Surrogate-model predictions

Formula, Functional, Work of separation [J/m²]
Fm-3m Pd(110) on Cmcm Hf3AlN(010), surrogate r2SCAN+rVV10, 5.42